formula, space group, method, zero point energy [meV/atom]
orthorhombic Mn2 Ni1 Sb1, "Imm2, #44", ML-r2SCAN meta-GGA, 28
monoclinic Mn1 S4 Sn2, "C2/m, #12", ML-r2SCAN meta-GGA, 30
monoclinic Bi1 P1 Sr2 Zn1, "P21/m, #11", ML-r²SCAN+rVV10, 24
orthorhombic S5 Sc2 Zr1, "Pnma, #62", ML-r2SCAN meta-GGA, 42
Sr2Zn3Ge10, Pmm2, ML-r2SCAN meta-GGA, 27
Rb2S, Fm-3m, ML-r²SCAN+rVV10, 19
rhombohedral Al1 O4 Se2 W2, "R3m, #160", ML-r²SCAN+rVV10, 64
monoclinic Al3 Bi3 O15 S1 Sr6, "P21/c, #14", ML-r2SCAN meta-GGA, 58